Values estimated by a neural network for real and hypothetical materials (not calculations).

We ran ML-r²SCAN on Cu4HfO4 in P4/mmm, #123 and found that its bulk modulus B is 112 GPa. When K6BaThMg2Se8 in Ibam, #72 is calculated with ML-r2SCAN+rVV10, the electron effective mass m* is 1.16 m_e. We ran ML-r2SCAN+U on a neutral O vacancy in Li4Mn3Ti5O16 in Cm (O-rich) and found that its E_form is 3.36 eV. We ran ML-r2SCAN+rVV10 with HSE06 band edges on the VSe2/1L SnS2 junction (remark: this method failed a lab check) and found that its electron Schottky barrier is 0.35 eV. We ran ML-r²SCAN on Mo5Ga3C in P63/mcm, #193 (remark: without LO-TO splitting) and found that its highest Γ-point phonon frequency is 682 cm^-1. We ran ML-r²SCAN on Al at infinite dilution in Ga in P63/mmc, #194 and found that its solution energy referenced to the solute's elemental chemical potential is 0.27 eV. We ran ML-r²SCAN on a Tl3VSe4(010) slab in Pnma, #62 and found that its ionization potential (IP) is 5.36 eV. We ran ML-r²SCAN on the (100) surface of Y3MoC3 in P42/nnm and found that its E_surf is 1.57 J/m².